Rough figures, taken from calculations and perturbed at random

θ-alumina, interstitial sulfur (Sᵢ) diffusion, q = 0 | approximate r2SCAN | migration energy along [0 1 0] 0.1 eV
diamond-cubic germanium, interstitial ruthenium (Ruᵢ) diffusion, q = 0, unpaired electrons: 2 | approximate HSE06 | migration barrier for 3D percolation 0.93 eV
monoclinic zirconia, interstitial nickel (Niᵢ) diffusion, q = +2 | approximate HSE06 (remark: At the highest saddle the closed shell isn't the lowest electronic state; If the spin changes on the way, to 2 unpaired electrons, the barrier in r2SCAN could be as low as 3.06 eV; If the spin changes on the way, to 2 unpaired electrons, the barrier in HSE06 could be as low as 2.79 eV) | 2D migration barrier in the (1 0 0) plane 3.88 eV
zinc-blende gallium antimonide, gallium-vacancy-assisted migration of gallium-site iron, q = -3, unpaired electrons: 5 | approximate r2SCAN | migration barrier for 3D percolation 1.49 eV
wurtzite beryllium oxide, oxygen-vacancy-assisted migration of oxygen-site sulfur, q = 0 | approximate HSE06 (remark: At the highest saddle the closed shell isn't the lowest electronic state) | 2D migration barrier in the (0 0 1) plane 4.95 eV
zinc-blende indium phosphide, indium-vacancy-assisted migration of indium-site beryllium, q = -4 | approximate HSE06 (remark: The guest and the vacancy have formal charges of one sign, so they may repel, and be kept together only by the definition) | migration barrier for 3D percolation 2.32 eV
YOF (R-3m), As migration by the interstitial mechanism, rhombohedral, charge -1 | approximate r2SCAN (remark: The lowest form's or the saddle's largest moves, in the smaller cell and then in HSE06, add up to over 0.8 Å, so HSE06's value is less sure) | migration barrier for 3D percolation 0.95 eV
Ru (P63/mmc), Ni migration by the vacancy mechanism, hcp, on Ru's site, paired with a vacancy of Ru | approximate r2SCAN | migration barrier for 3D percolation 1.84 eV